Crystal	Symmetry	Case	Theory	Work function [eV]
SnC (tin carbide)	No. 166	(10-17) surface plane	ML-vdW-DF3-opt2	4.5
La<sub>4</sub>AuIn<sub>3</sub>(112)	No. 123	-	ML-r2SCAN	3.1
ScW<sub>7</sub>(112)	No. 123	-	ML-r2SCAN	4.6
La<sub>2</sub>Ir<sub>3</sub>Al(10-14)	No. 166	-	ML-PBEsol	3.2
Ta<sub>2</sub>Ti<sub>5</sub>C<sub>5</sub>(20-1)	No. 12	-	ML-r2SCAN+rVV10	4.0
ScBe<sub>2</sub>Bi<sub>3</sub>Pd<sub>3</sub>(021)	No. 8	-	ML-r2SCAN	4.2
Sr<sub>2</sub>Mo<sub>3</sub>As<sub>3</sub>(11-21)	No. 187	-	ML-r2SCAN	3.4
Zr<sub>5</sub>Hg<sub>3</sub>(10-12)	No. 193	-	ML-r2SCAN+rVV10	4.0